ML estimates (not calculations).

Calculations on CdS₄Sb₂ (203̄) in No. 12 (from the bulk band edges) with ML-HSE06 yield an ionization energy of 5.8 eV.